Estimated by a model fitted to DFT

formula, functional, remark, work of separation [J m⁻²]
SmRh(110)/LaYO3(100) interface, ML-r2SCAN+rVV10, this method failed a lab check: work of separation, 1.8
Pt3Si(10-1)/HfIr3(100) interface, ML-r2SCAN+rVV10, -, 4.6
GaGeTe(0001)/Ge2As2Te5(0001) interface, ML-r2SCAN+rVV10, -, 0.3
NbGa3(101)/CuAu3(111) interface, ML-r2SCAN+rVV10, -, 2.7